Machine-learning estimates for possibly hypothetical materials (not first-principles results).

YBiO$_3$ [R3c]
functional: ML-r²SCAN
average energy of the polar longitudinal-optic modes: 57.8 meV

BeBi$_2$Se$_4$ [Fd$\bar{3}$m]
functional: ML-r²SCAN
average energy of the polar longitudinal-optic modes: 21.1 meV